Rough figures, taken from calculations and perturbed at random

HfO2 (P21/c), Ni migration by the interstitial mechanism, monoclinic, charge +2 by approximate HSE06 (remark: At the highest saddle the closed shell isn't the lowest electronic state; If the spin changes on the way, to 2 unpaired electrons, the barrier in r2SCAN could be as low as 3.27 eV; If the spin changes on the way, to 2 unpaired electrons, the barrier in HSE06 could be as low as 3.10 eV) → rate-limiting migration barrier (within the (1 0 0) plane) 3.5 eV
TiO2, Sr_Ti + V_Ti complex [-6], rutile by approximate r2SCAN (remark: The guest and the vacancy have formal charges of one sign, so they may repel, and be kept together only by the definition) → migration enthalpy (in all three dimensions) 1.9 eV
BN (F-43m), mobile interstitial Pd [+2], zinc-blende, unpaired electrons: 2 by approximate r2SCAN (remark: If the spin changes on the way, to 0 unpaired electrons, the barrier in r2SCAN could be as low as 2.29 eV; In HSE06 the form with 0 unpaired electrons is 0.10 eV lower, and its own barrier is 2.36 eV) → activation energy for migration (in all three dimensions) 2.78 eV
Si, Hf interstitial with charge +1, diamond-cubic, unpaired electrons: 3 by approximate HSE06 (remark: If the spin changes on the way, to 1 unpaired electrons, the barrier in r2SCAN could be as low as 2.18 eV; If the spin changes on the way, to 1 unpaired electrons, the barrier in HSE06 could be as low as 2.21 eV) → rate-limiting migration barrier (in all three dimensions) 3.06 eV
fluorite-type CoSi2, interstitial He atoms by approximate r2SCAN → migration energy (in all three dimensions) 3.15 eV
AlAs, -1 state of F interstitial, zinc-blende by approximate HSE06 → migration barrier (in all three dimensions) 1.26 eV
Al2O3 (C2/m), migration of interstitial indium, θ-phase, charge +3 by approximate r2SCAN (remark: The r2SCAN search in the smaller supercell gave a path whose top lies 0.5 eV above this path's highest saddle in that same cell; In r2SCAN a form with the displaced host atom further from the guest, or the host further rearranged, lies up to 0.5 eV below the lowest compact form; The r2SCAN search in 100 sites also met a path whose top is at only about 0.8 eV) → migration barrier (along [0 1 0]) 1.21 eV
BAs, Ti interstitial carrying total charge +1, zinc-blende, unpaired electrons: 3 by approximate HSE06 (remark: If the spin changes on the way, to 1 unpaired electrons, the barrier in r2SCAN could be as low as 2.75 eV; If the spin changes on the way, to 1 unpaired electrons, the barrier in HSE06 could be as low as 2.76 eV) → migration enthalpy (in all three dimensions) 3.86 eV
GaAs (F-43m), diffusing Mo interstitials, q = +2, zinc-blende, unpaired electrons: 2 by approximate HSE06 (remark: If the spin changes on the way, to 4 unpaired electrons, the barrier in r2SCAN could be as low as 1.17 eV; If the spin changes on the way, to 4 unpaired electrons, the barrier in HSE06 could be as low as 1.20 eV) → activation energy for migration (in all three dimensions) 1.26 eV
TiN, Ta_Ti bound to a nearest-neighbour Ti vacancy, rock-salt by approximate r2SCAN → diffusion barrier (in all three dimensions) 4.93 eV
BeO, interstitially diffusing Pt with charge +2, wurtzite by approximate r2SCAN → migration barrier (in all three dimensions) 1.47 eV
GeO2 (P42/mnm), mobile interstitial Na, q = +1, rutile by approximate r2SCAN → activation energy for migration (along [0 0 1]) 0.11 eV
diamond, In substituting C and migrating via a C vacancy in the +1 charge state by approximate HSE06 (remark: At the highest saddle the closed shell isn't the lowest electronic state) → activation energy for migration (in all three dimensions) 11.32 eV